# Neural-network predictions for materials that may not exist (not calculations)

ML-r2SCAN+rVV10 run on amorphous W63In4S33 (remark: a learned potential made the glass) finished: mean bond distance = 2.691 angstrom
ML-r2SCAN+rVV10 run on amorphous (TeO2)0.78(Nb2O5)0.195(Al2O3)0.024 (remark: a learned potential made the glass) finished: mean bond distance = 1.954 angstrom
ML-r²SCAN run on amorphous W55Mo28Bi17 (remark: a learned potential made the glass) finished: mean bond distance = 2.894 angstrom
ML-r2SCAN+rVV10 run on amorphous (In2O3)0.626(ZnO)0.293(SnO2)0.081 (remark: a learned potential made the glass) finished: mean bond distance = 2.132 angstrom
ML-r2SCAN+rVV10 run on amorphous Y59Nb18Al13Si10 oxide (remark: a learned potential made the glass) finished: mean bond distance = 2.160 angstrom
ML-r2SCAN+rVV10 run on amorphous Ge14Sb9Se77 (remark: a learned potential made the glass) finished: mean bond distance = 2.435 angstrom
ML-r2SCAN+rVV10 run on amorphous Se66Ga34 oxide (remark: a learned potential made the glass) finished: mean bond distance = 1.852 angstrom
ML-r2SCAN+rVV10 run on amorphous Hf37Si34Na29 oxide (remark: a learned potential made the glass) finished: mean bond distance = 2.067 angstrom
ML-r²SCAN run on amorphous W65Zr35 (remark: a learned potential made the glass) finished: mean bond distance = 3.006 angstrom
ML-r2SCAN+rVV10 run on amorphous Al24Ba13Sb16Te47 (remark: a learned potential made the glass) finished: mean bond distance = 2.780 angstrom
ML-r2SCAN+rVV10 run on amorphous Mg70Hf21O9 at 2.454 g/cm³ (remark: a learned potential made the glass) finished: mean bond distance = 2.691 angstrom
ML-r2SCAN+rVV10 run on amorphous (HfO2)0.57(TeO2)0.43 (remark: a learned potential made the glass) finished: mean bond distance = 2.057 angstrom
ML-r2SCAN+rVV10 run on amorphous (BaO)0.675(Y2O3)0.25(TiO2)0.075 (remark: a learned potential made the glass) finished: mean bond distance = 2.508 angstrom
ML-r²SCAN run on amorphous Ti17B66P17 (remark: a learned potential made the glass) finished: mean bond distance = 2.172 angstrom
ML-r2SCAN+rVV10 run on amorphous Sr0.52Zr0.48O0.819N0.441 (remark: a learned potential made the glass) finished: mean bond distance = 2.376 angstrom
ML-r²SCAN run on amorphous Fe70Co26Zr4 (remark: a learned potential made the glass) finished: mean bond distance = 2.598 angstrom
ML-r2SCAN+rVV10 run on amorphous (Al2O3)0.316(GeO2)0.382(SiO2)0.303 (remark: a learned potential made the glass) finished: mean bond distance = 1.755 angstrom
ML-r2SCAN+rVV10 run on amorphous (Al2O3)0.341(ZrO2)0.459(Ga2O3)0.141(TiO2)0.059 (remark: a learned potential made the glass) finished: mean bond distance = 1.951 angstrom
ML-r2SCAN+rVV10 run on amorphous (ZrO2)0.693(Bi2O3)0.209(Nb2O5)0.059(Ta2O5)0.039 (remark: a learned potential made the glass) finished: mean bond distance = 2.161 angstrom
ML-r2SCAN+rVV10 run on amorphous Hf70Y19Al11 oxide (remark: a learned potential made the glass) finished: mean bond distance = 2.125 angstrom
ML-r2SCAN+rVV10 run on amorphous Hf33Si32Zr27Ta8 oxide (remark: a learned potential made the glass) finished: mean bond distance = 1.981 angstrom
ML-r2SCAN+rVV10 run on amorphous (HfO2)0.61(SiO2)0.31(GeO2)0.08 (remark: a learned potential made the glass) finished: mean bond distance = 1.967 angstrom
ML-r²SCAN run on amorphous Co52Fe28B20 (remark: a learned potential made the glass) finished: mean bond distance = 2.433 angstrom
ML-r2SCAN+rVV10 run on amorphous Ga57Ta35Hf8 oxide (remark: a learned potential made the glass) finished: mean bond distance = 1.941 angstrom
ML-r2SCAN+rVV10 run on amorphous Mg64Zr27Al9 oxide (remark: a learned potential made the glass) finished: mean bond distance = 2.044 angstrom
ML-r2SCAN+rVV10 run on amorphous Pb85Zr15 oxide (remark: a learned potential made the glass) finished: mean bond distance = 2.283 angstrom
ML-r2SCAN+rVV10 run on amorphous S81Mg19 oxide (remark: a learned potential made the glass) finished: mean bond distance = 1.738 angstrom
ML-r2SCAN+rVV10 run on amorphous (HfO2)0.78(La2O3)0.134(Al2O3)0.085 (remark: a learned potential made the glass) finished: mean bond distance = 2.177 angstrom
ML-r2SCAN+rVV10 run on amorphous Ge27Te26Se47 (remark: a learned potential made the glass) finished: mean bond distance = 2.474 angstrom
ML-r2SCAN+rVV10 run on amorphous WO3 (remark: a learned potential made the glass) finished: mean bond distance = 1.857 angstrom
ML-r2SCAN+rVV10 run on amorphous Ag24Ge35Sb19Te22 (remark: a learned potential made the glass) finished: mean bond distance = 2.748 angstrom
ML-r2SCAN+rVV10 run on amorphous Co9C67N18H6 (ρ = 3.048 g/cm³) (remark: a learned potential made the glass) finished: mean bond distance = 1.555 angstrom